Machine-learning estimates, not calculations

{"formula": "hexagonal Zr(0001)/orthorhombic LaBO₃(011) interface", "xc": "ML-r²SCAN+rVV10", "remark": "this method failed a lab check: work of separation", "work of separation [J/m²]": 1.49}
{"formula": "cubic LaH₂(111)/cubic Nb₃Ge(111) interface", "xc": "ML-r²SCAN+rVV10", "work of separation [J/m²]": 2.46}
{"formula": "Ibam Na3AgO2(110) on I-42d AgGaS2(101)", "xc": "ML-r²SCAN+rVV10", "work of separation [J/m²]": 2.01}
{"formula": "bct In(101)/cubic BAs(111)A interface", "xc": "ML-r²SCAN+rVV10", "remark": "this method failed a lab check: work of separation", "work of separation [J/m²]": 1.56}
{"formula": "Pm-3m SrTl(110) on P4/nmm ZrSiS(001)", "xc": "ML-r²SCAN+rVV10", "work of separation [J/m²]": 0.98}
{"formula": "cubic TbHg(110)/orthorhombic GeSe(001) interface", "xc": "ML-r²SCAN+rVV10", "remark": "this method failed a lab check: work of separation", "work of separation [J/m²]": 1.76}
{"formula": "face-centered cubic Th(100)/cubic TmMg(100) interface", "xc": "ML-r²SCAN+rVV10", "work of separation [J/m²]": 2.11}
{"formula": "B2 YbIn(100)/orthorhombic perovskite SrNbO₃(010) interface", "xc": "ML-r²SCAN+rVV10", "work of separation [J/m²]": 1.98}
{"formula": "Pnma NiGe(001) on I4/mcm Nb5Si3(110)", "xc": "ML-r²SCAN+rVV10", "work of separation [J/m²]": 3.63}
{"formula": "Be(0001) on C-ended Ti3AlC(001) (antiperovskite structure)", "xc": "ML-r²SCAN+rVV10", "remark": "this method has passed no lab check, and failed one on pairs that react", "work of separation [J/m²]": 2.99}
{"formula": "SiC(100) (F4̄3m)/tetragonal MgF₂(100) interface", "xc": "ML-r²SCAN+rVV10", "work of separation [J/m²]": 0.64}
{"formula": "orthorhombic Ag₂O₃(010)/tetragonal CaO₂(001) interface", "xc": "ML-r²SCAN+rVV10", "work of separation [J/m²]": 1.33}
{"formula": "inverse perovskite Ti₃AlN(110)/rhombohedral RbDyS₂(101̄4) interface", "xc": "ML-r²SCAN+rVV10", "remark": "this method failed a lab check: work of separation", "work of separation [J/m²]": 2.02}
{"formula": "cubic TiIr₃(110)/monoclinic TiO(201̄) interface", "xc": "ML-r²SCAN+rVV10", "work of separation [J/m²]": 4.07}
{"formula": "β-Co(111)/tetragonal CoPt(001) interface", "xc": "ML-r²SCAN+rVV10", "work of separation [J/m²]": 4.79}
{"formula": "rhombohedral NaInS₂(101̄4)/tetragonal SrMoO₄(001) interface", "xc": "ML-r²SCAN+rVV10", "work of separation [J/m²]": 0.67}
{"formula": "tetragonal MoSi₂(110)/cubic GaN(110) interface", "xc": "ML-r²SCAN+rVV10", "remark": "this method failed a lab check: work of separation", "work of separation [J/m²]": 2.17}
{"formula": "Pnma PdSi(011) on Cmcm ScGe(111)", "xc": "ML-r²SCAN+rVV10", "work of separation [J/m²]": 2}
{"formula": "Fm-3m NaCl(100) on F-43m VFeSb(110)", "xc": "ML-r²SCAN+rVV10", "work of separation [J/m²]": 0.42}
{"formula": "hexagonal K₃As(0001)/anosovite-type Ta₃N₅(110) interface", "xc": "ML-r²SCAN+rVV10", "work of separation [J/m²]": 0.84}
{"formula": "P63/mmc BN(0001) on P212121 KAs(010)", "xc": "ML-r²SCAN+rVV10", "work of separation [J/m²]": 0.22}
{"formula": "interface between TiAl(101) and aluminium diboride-type ScB₂(101̄1)", "xc": "ML-r²SCAN+rVV10", "remark": "this method has passed no lab check, and failed one on pairs that react", "work of separation [J/m²]": 3.17}
{"formula": "orthorhombic YGe₃(010)/orthorhombic Pd₃Te₂(021) interface", "xc": "ML-r²SCAN+rVV10", "work of separation [J/m²]": 2.69}
{"formula": "cubic Ir(110)/cementite-type Cr₃C(011) interface", "xc": "ML-r²SCAN+rVV10", "work of separation [J/m²]": 6.11}